At the ML-r2SCAN+U level, monoclinic Cr4WO12 (chromium tungsten oxide) (C2/c) (remark: without LO-TO splitting) shows a highest optical phonon frequency at Γ of 984 1/cm.
At the ML-r2SCAN+rVV10 with HSE06 band edges level, the AuIn2(111)/1L GaSe contact (remark: this method failed a lab check) shows an n-SBH of 0.77 eV.
According to ML-r2SCAN, tetragonal GePdRhRuTc8 (P4/mmm) has an estimated energy band gap of 0.00 eV.
According to ML-DD-RSH-CAM, interstitial H in SnSiO4 (Cmmm) (remark: further charges may be stable) has a (+1/0) defect level above the top of the valence band of 5.24 eV.